Q: What does ML-r²SCAN give for tetragonal MnRh2Al3 (P4/mmm)?
A: The shear modulus is 100 GPa.